Hf2RhIrAs2 in Pm, Se on As's site, in the growth that favours it most
functional: ML-r2SCAN with HSE06 band edges
remark: further charges may be stable
defect formation enthalpy with the Fermi energy at midgap: 1.08 eV

cubic Ag2MoO4
functional: ML-r2SCAN+U
effective mass of holes: 3.12 m0

TeZnGa2As4 in I-4
functional: ML-r2SCAN+rVV10
B_0: 62 GPa

W2ZnN(21-30) surface in P63/mmc
functional: ML-PBEsol
electron work function: 4.52 eV

Zn2ZrO4(110) surface in P4322, from the bulk band edges
functional: ML-HSE06
ionization potential (IP): 7.07 eV

(Dy,Po)O_x-inserted amorphous SiO2/HfO2 (inserted cations: 75% Dy, 25% Po)
functional: ML-r2SCAN
remark: a learned potential made the glass; this method failed a lab check; the HfO2 is largely crystalline
ΔV_th: -0.684 V

Mg7SnN6 in C2/c
functional: ML-HSE06 with spin-orbit coupling where it matters, averaged at 300 K, over all directions
average hole effective mass (HSE06): 2.09 m0

Fm-3m Cs2ZrCl6(111) on I41/amd Mg2NF(101)
functional: ML-r2SCAN+rVV10 with HSE06 band edges
valence band offset ΔE_v (positive if lower in Mg2NF): -3.59 eV

Sr2BTaO6 in C2/m, Ta on B's site
functional: ML-r2SCAN with HSE06 band edges
remark: further charges may be stable
ε(+/0) − E_v: 4.21 eV

amorphous Ga0.76Sr0.19Mg0.05O0.92N0.307
functional: ML-HSE06
remark: a learned potential made the glass
estimated band gap (tail states included): 3.33 eV

La6HfMn7O25 in P212121
functional: ML-r2SCAN+U and HSE06
high-frequency relative permittivity: 5.92

W2Si in Pnma
functional: ML-r2SCAN, quasi-harmonic to first order
r²SCAN orientation-averaged coefficient of linear thermal expansion at 300 K: 5.9 ×10⁻⁶ K⁻¹

RbKAgP in P21/m
functional: ML-r2SCAN+rVV10
electron band mass: 0.38 m0

(B,Ga)O_x-inserted amorphous SiO2/HfO2 (inserted cations: 75% B, 25% Ga)
functional: ML-r2SCAN
remark: a learned potential made the glass; this method failed a lab check; the HfO2 is largely crystalline
ΔV_th: -0.067 V

Os(0001) on Al-ended AlB2(0001) (aluminium diboride structure)
functional: ML-r2SCAN+rVV10
remark: this method failed a lab check
reversible work per unit area to separate the interface into two free surfaces: 4.27 J m-2

Ag8Cd3Zn12MgGa8S32 in P1
functional: ML-r2SCANh
estimated electronic band gap: 2.67 eV